Surrogate-model predictions

Compound  Method  Remark  Work of separation W_sep [J/m2]
V (100) [Im-3m]/Rb2HgO2 (001) [I4/mmm]  surrogate r2SCAN+rVV10  this method failed a lab check: work of separation  0.28
SrTiO3 (110) [Pm-3m]/LaFeO3 (100) [Pnma]  surrogate r2SCAN+rVV10  -  2.91
NiS (11-20) [R3m]/MgO2H2 (0001) [P-3m1]  surrogate r2SCAN+rVV10  this method failed a lab check: work of separation  0.39
LaGa2 (10-11) [P6/mmm]/TaB2 (0001) [P6/mmm]  surrogate r2SCAN+rVV10  -  3.11
MgPd (110) [Pm-3m]/ZrPtGe (001) [Pnma]  surrogate r2SCAN+rVV10  -  2.79
AcH2 (111) [Fm-3m]/BaMoO4 (101) [I41/a]  surrogate r2SCAN+rVV10  this method failed a lab check: work of separation  0.72
Th (111) [Fm-3m]/ScAuSn (110) [F-43m]  surrogate r2SCAN+rVV10  this method failed a lab check: work of separation  2.6
Cu2SnTe3 (121) [Imm2]/Pd3Sn (111) [Pm-3m]  surrogate r2SCAN+rVV10  -  1.49
Mo5Si3 (110) [I4/mcm]/Ta3Al2C (100) [P4132]  surrogate r2SCAN+rVV10  -  4.42
V3Ge (111) [Pm-3n]/Nb4O5 (201) [P42/nmc]  surrogate r2SCAN+rVV10  -  3.08
SrHg (100) [Pm-3m]/AlWO4 (20-1) [C2/m]  surrogate r2SCAN+rVV10  this method failed a lab check: work of separation  2.33
I4/mmm WSi2(001) on Cmce KO(010)  surrogate r2SCAN+rVV10  this method failed a lab check: work of separation  2.23
CoGe (110) [C2/m]/TiO2 (112) [I41/amd]  surrogate r2SCAN+rVV10  this method failed a lab check: work of separation  0.89
Im-3m Nb(100) on R-3m KBiS2(11-20)  surrogate r2SCAN+rVV10  this method failed a lab check: work of separation  2.38
ScS (100) [Fm-3m]/W (110) [Im-3m]  surrogate r2SCAN+rVV10  -  2.24
Bi2Te3 (0001) [R-3m]/AlTaO4 (001) [Pbcn]  surrogate r2SCAN+rVV10  -  0.27
HfGe2 (010) [Cmcm]/Pt2Si (101) [I4/mmm]  surrogate r2SCAN+rVV10  -  3.15
Fe (110) [Im-3m]/CuInS2 (110) [I-42d]  surrogate r2SCAN+rVV10  this method failed a lab check: work of separation  1.87
ZrB12 (111) [Fm-3m]/SrSb2O6 (11-20) [P-31m]  surrogate r2SCAN+rVV10  this method failed a lab check: work of separation  3.21
Fm-3m TiC(100) on I4/mmm Cs2HgO2(001)  surrogate r2SCAN+rVV10  this method failed a lab check: work of separation  0.36
Fd-3m Bi2Ir2O7(110) on Fm-3m Cu(110)  surrogate r2SCAN+rVV10  -  2.48
Pm-3m TbZn(100) on Fm-3m VH2(111)  surrogate r2SCAN+rVV10  -  2.67
TiB2 (10-11) [P6/mmm]/ZnTe (111)B [F-43m]  surrogate r2SCAN+rVV10  this method failed a lab check: work of separation  0.99
LaCd (100) [Pm-3m]/GaF3 (01-12) [R-3c]  surrogate r2SCAN+rVV10  this method failed a lab check: work of separation  2.83